Estimates for ideal, clean interfaces

{"compound": "MgPd(100) [Pm-3m]/chromium tetraboride (100) [Pnnm]", "method": "ML-estimated r2SCAN+rVV10", "W_sep [J/m²]": 3.25}
{"compound": "Fm-3m Au(110) on Fm-3m ThN(100)", "method": "ML-estimated r2SCAN+rVV10", "W_sep [J/m²]": 2.46}
{"compound": "cadmium fluoride (111) [Fm-3m]/RbLuO2(10-14) [R-3m]", "method": "ML-estimated r2SCAN+rVV10", "W_sep [J/m²]": 0.87}
{"compound": "Ta2Ni(110) [I4/mcm]/BaMg2Bi2(0001) [P-3m1]", "method": "ML-estimated r2SCAN+rVV10", "remark": "this method failed a lab check: work of separation", "W_sep [J/m²]": 2.74}
{"compound": "gallium arsenide (110) [F-43m]/cadmium oxide (100) [Fm-3m]", "method": "ML-estimated r2SCAN+rVV10", "W_sep [J/m²]": 0.68}
{"compound": "AlInN2(010) [Pmc2_1] [wurtzite (10-10)]/Bi2GeO5(100) [Cmc2_1]", "method": "ML-estimated r2SCAN+rVV10", "W_sep [J/m²]": 1.49}
{"compound": "tantalum disilicide (0001) [P6_422]/indium phosphide (110) [F-43m]", "method": "ML-estimated r2SCAN+rVV10", "remark": "this method failed a lab check: work of separation", "W_sep [J/m²]": 1.66}
{"compound": "Pm-3m PrCd(111) on Cmc21 Si2N2O(110)", "method": "ML-estimated r2SCAN+rVV10", "remark": "this method failed a lab check: work of separation", "W_sep [J/m²]": 2.43}
{"compound": "LaRh(010) [Cmcm]/YGe(010) [Cmcm]", "method": "ML-estimated r2SCAN+rVV10", "W_sep [J/m²]": 2.01}
{"compound": "BaNb4O6(001) [P4/mmm]/thallium hexachloroplatinate (100) [Fm-3m]", "method": "ML-estimated r2SCAN+rVV10", "remark": "this method failed a lab check: work of separation", "W_sep [J/m²]": 0.71}
{"compound": "zirconium monotelluride (10-11) [P-6m2]/scandium monosilicide (010) [Cmcm]", "method": "ML-estimated r2SCAN+rVV10", "W_sep [J/m²]": 2.13}
{"compound": "lithium(100) [Im-3m]/germanium monosulfide (100) [Pnma]", "method": "ML-estimated r2SCAN+rVV10", "remark": "this method failed a lab check: work of separation", "W_sep [J/m²]": 1.05}